ML estimates for real and hypothetical materials (not calculations).

hexagonal ZnS(10-10) [4H polytype]/6H SiC(0001)B by ML-r2SCAN+rVV10 -> interfacial dipole shift 0.0 eV
orthorhombic Ag$_2$BaSnS$_4$(001)/cubic SrTiO$_3$(100) by ML-r2SCAN+rVV10 -> interfacial dipole shift 0.3 eV
orthorhombic BaI$_2$(101)/palmierite-type Ba$_3$V$_2$O$_8$(0001) by ML-r2SCAN+rVV10 -> interfacial dipole shift 1.8 eV
R-3m YOF(0001) on Fm-3m SnTe(110) by ML-r2SCAN+rVV10 -> interfacial dipole shift -0.2 eV
cubic Cs$_2$SnCl$_6$(100)/tetragonal InGaSb$_2$(112) [zincblende (110)] by ML-r2SCAN+rVV10 -> interfacial dipole shift -0.7 eV
tetragonal MnIr(112)/tetragonal ZnGeP$_2$(100) by ML-r2SCAN+rVV10 -> interfacial dipole shift -0.6 eV
P6/mmm SrAg5(0001) on R-3m CdCl2(0001) by ML-r2SCAN+rVV10 -> interfacial dipole shift -0.5 eV
P4/nmm CaHCl(001) on P4mm PbTiO3(100) by ML-r2SCAN+rVV10 -> interfacial dipole shift -0.3 eV
orthorhombic BaCO$_3$(001)/rhombohedral Ca$_2$Pt$_3$O$_8$(0001) by ML-r2SCAN+rVV10 -> interfacial dipole shift -0.6 eV
orthorhombic BaTiO$_3$(100)/rhombohedral SrNiF$_6$(11-20) by ML-r2SCAN+rVV10 -> interfacial dipole shift -1.7 eV
SiC(100) (F-43m)/cubic AlP(110) by ML-r2SCAN+rVV10 -> interfacial dipole shift 1.1 eV
rhombohedral KHoS$_2$(0001)/tetragonal SnO$_2$(100) by ML-r2SCAN+rVV10 -> interfacial dipole shift -3.6 eV